Surrogate-model predictions

We ran ML-predicted r2SCAN+rVV10 on a Ca(111) coating on CrB-structured VB(111) (remark: this method has passed no lab check, and failed one on pairs that react) and found that its work of interfacial separation per unit area is 2.43 J m⁻². When a ZrSi₂(010) (Cmcm)/LaAlO₃(110) (Pm3̄m) junction is calculated with ML-predicted r2SCAN+rVV10 (remark: this method failed a lab check: work of separation), the interface separation energy is 1.89 J m⁻².